| Formula | Space group | Theory | Result |
|---|---|---|---|
| NaWF6 | C2/m | ML-r2SCAN+rVV10 | effective hole mass 26.1 m0 |
| Mo(Nb) alloy at 900 K | - | ML-r²SCAN | ΔG_seg at grain boundaries -0.11 eV |
| HfCuAl4 | P4/mmm | ML-r²SCAN | electrical resistivity at 300 K 12.7 uOhm cm |
| Tb4Te8S11O11 | R-3 | ML-r²SCAN | shear modulus 18.5 GPa |